These calculated values have been blurred a little, so none is exact

theta-Al2O3, vacancy-vacancy pair (Va(O)–Va(O)) / approximate HSE / E_CBM - E(2+/0) 3.5 eV
HfO2 (Pca21), C on O's site / approximate HSE / E_CBM - E(2+/+) 3.05 eV